ML-r2SCAN meta-GGA predicts that orthorhombic intermetallic NbNi2Al3 (space group Pmmm, orthorhombic) has a root mean square (RMS) electron velocity on the Fermi surface of 4.66 ×10⁵ m/s.
ML-r2SCAN+rVV10 predicts that triclinic rubidium rhodium chloride Rb3Rh2Cl9 (space group P-1, triclinic) (temperature: 300 K) has a median vg of heat-carrying phonons of 1.55 km/s.
ML-r2SCAN+rVV10 gives orthorhombic gallium zirconium fluoride GaZrF7 (space group Cmme, orthorhombic) (temperature: 300 K) a frequency at which the normalised accumulated lattice thermal conductivity reaches 50% of 69.4 cm-1.
ML-HSE06 hybrid DFT gives RbCuF4 (space group C2/c) an estimated Eg^dir of 3.61 eV.
ML-r2SCAN+U shifted to the HSE06 gap predicts that triclinic MoNi3Pr7C4O12 (space group P1, triclinic) has an optical anisotropy Δn in the long-wavelength limit of 0.225.
ML-r2SCAN meta-GGA predicts that tetragonal intermetallic TiGaIr4Rh2 (space group P4/mmm, tetragonal) has an optical reflectivity R at 650 nm of 61.4 %.
ML-r2SCAN+rVV10 gives orthorhombic barium protactinium copper oxide BaPaCuO3 (space group Cmcm, orthorhombic) an effective hole mass for density of states calculations of 8.1 m₀.
ML-r2SCAN+rVV10 predicts that trigonal GaLa4Te2Se (space group P3m1, trigonal) has a stiffness matrix element C33 of 80 GPa.